Properties predicted by machine learning for real and hypothetical materials

We ran ML-DFT-r2SCAN on IrV on amorphous ZrO2 with 2 O/nm² between them (remark: a learned potential made the glass) and found that its unrelaxed interfacial separation energy per unit area is 3.59 J/m^2.